According to ML-r²SCAN+rVV10 with HSE06 band edges, Sr on Ag's site in AgInS2 (I-42d) (remark: further charges may be stable) has a (+1/0) CTL above the VBM of 1.4 eV. According to ML-r²SCAN with HSE06 band edges, H in an interstitial position in monoclinic MgZn3O4 (Cm) (remark: further charges may be stable) has a (+1/0) CTL above the VBM of 3.0 eV.